These calculated values have been blurred a little, so none is exact.

Turning to a pair made of C-site F and Si-site vanadium in 4H-CSi (remark: at or just beyond a band edge in HSE06), the approximate HSE06 (2-/-) charge transition level below the CBM amounts to about -0.43 eV.
Going by approximate r2SCAN, the highest saddle-point energy for solute jumps for diffusion of the Mo_{Zr}-V_{Zr} complex in rock-salt NZr (remark: The lowest form has the vacancy as far from the guest as the definition allows, so they may repel, and be kept together only by the definition) should be 4.24 eV.
In this work, the mean segregation energy ΔE_seg per point defect for a Σ11(113) grain boundary in Rh with C in hole 1 at the approximate r2SCAN (Ansatz, relaxing) level is about -0.22 eV.
The approximate r2SCAN result for the change in the band offsets of Si0.75Ge0.25 relative to Si of tin occupying Ge or Si lattice sites at the interface of Si0.75Ge0.25 on (110)-oriented silicon (1.19×10¹⁴/cm²) (remark: the alloy is an ordered stand-in) is 0.01 eV.
Evaluating the E_seg relative to the bulk for Sb_Si in the film at the a-Ti0.50Si0.50/Si interface (sample 27, site 10, neighbors: 7 Ti, 1 Si) with approximate r2SCAN (VASP, relaxed, spin orbit: False) gives -0.6 eV.
If approximate r2SCAN is used for a pair made of B-site Si and B-site Si in c-BN, the resulting complex binding energy for Si_{B}′ + Si_{B}• ⇌ (Si_{B}–Si_{B})× (positive = bound) is 2.17 eV.
The impurity segregation energy (interface minus bulk GaAs) for Sb replacing As at the interface between Al0.25Ga0.75As and the GaAs(001) substrate (1.56×10¹⁴/cm²), according to approximate r2SCAN, is 0.04 eV.
Our approximate r2SCAN estimate of the upper limit on E_mig for 3D diffusion for diffusion of the Hf_{La}-V_{La} complex in hexagonal La2O3 (2- charge state) is about 3.09 eV.
If you need the lowest energy found at a separation of 4.37 Å relative to the nearest-neighbor pair (charge state +2) for a pair made of Al-site Ti and Al-site Zr in AlN, approximate r2SCAN gives -0.26 eV.
Method: approximate r2SCAN; property: E_seg (from bulk Si); structure: the Si0.75Ge0.25/Si(110) heterojunction with Cu incorporated interstitially at the interface (0.6×10¹⁴/cm²) (remark: the alloy is an ordered stand-in); value: -0.1 eV.
For the complex binding energy for La_{Ca}× + H_{i}′ ⇌ (La_{Ca}–H_{i})′ (positive = bound) for La on Ca's site next to interstitial H in CaF2 (Fm-3m) (remark: the host may rearrange around La_Ca–H_i(-1)), the approximate r2SCAN value is 0.6 eV.
With exchange and correlation described by approximate r2SCAN, the impurity segregation energy (interface minus bulk Si0.75Ge0.25) for Zn in place of Ge or Si at the interface of Si0.75Ge0.25 on Si(001) (1.69×10¹⁴ per cm²) (remark: the alloy is an ordered stand-in) is about 0.01 eV.
For reference, the approximate PBE0 (3-/2-) charge transition level above the VBM for Mg on Zr's site next to Si on Zr's site in monoclinic ZrO2 (P21/c) (remark: some electrons of Mg_Zr–Si_Zr(-3) may be the host's own) is about 5.4 eV.
